Machine-learning estimates, not calculations

When a rhombohedral Ti8C5(01-12)/cubic NiMnSb(100) stack is calculated with ML-r²SCAN+rVV10, the work of separation is 3.52 J/m².
When a cubic RhSi(110)/hexagonal Pt2Si3(10-10) stack is calculated with ML-r²SCAN+rVV10, the work of separation is 2.55 J/m².
When a tetragonal TiAlN2(001) [rock salt (100)]/trigonal SrSb2O6(10-12) stack is calculated with ML-r²SCAN+rVV10 (remark: this method failed a lab check: work of separation), the work of separation is 2.12 J/m².
We ran ML-r²SCAN+rVV10 on a tetragonal MoSi2(110)/trigonal NiTe2(0001) stack and found that its work of separation is 1.32 J/m².
We ran ML-r²SCAN+rVV10 on a cubic YB6(110)/rhombohedral BiFeO3(11-20) stack (remark: this method failed a lab check: work of separation) and found that its work of separation is 2.83 J/m².
We ran ML-r²SCAN+rVV10 on a cubic HfRu(100)/orthorhombic BaTiO3(100) stack (remark: this method failed a lab check: work of separation) and found that its work of separation is 2.87 J/m².
When a trigonal CaCd2P2(10-11)/rhombohedral KTbS2(10-14) stack is calculated with ML-r²SCAN+rVV10, the work of separation is 0.7 J/m².
We ran ML-r²SCAN+rVV10 on a hexagonal Cr2AlC(0001)/orthorhombic PbO(100) stack (remark: this method failed a lab check: work of separation) and found that its work of separation is 1.12 J/m².